These calculated values have been blurred a little, so none is exact

Task: estimate the approximate HSE06 hybrid DFT result for a substitutional Sc impurity at the Hf site next to an interstitial Cu atom in monoclinic hafnium oxide.
Answer: (+1/+2) level relative to the valence band maximum 1.34 eV

Q: What does approximate HSE06 hybrid DFT give for As on Si's site next to interstitial C in 4H-SiC [P63mc]?
A: The (+1/+2) level relative to the valence band maximum is 0.52 eV.